rhombohedral Ni4ZnGe3(3-1-24) surface [#146]
functional: ML-PBEsol
workfunction: 4.76 eV

orthorhombic Ca5Ga2As6 [#55], silicon on the arsenic site
functional: ML-r²SCAN with HSE06 band edges
remark: further charges may be stable
transition level ε(0/-1) measured from the VBM: 0.37 eV

monoclinic AgMn(AsO4)2 [#12]
functional: ML-r²SCAN+U
effective mass of electrons: 1.57 mₑ

(Na,Sr)O_x-inserted amorphous SiO2/HfO2 (inserted cations: 75% Na, 25% Sr)
functional: ML-r2SCAN
remark: a learned potential made the glass; this method failed a lab check; the HfO2 is largely crystalline
gate threshold voltage shift: -1.528 V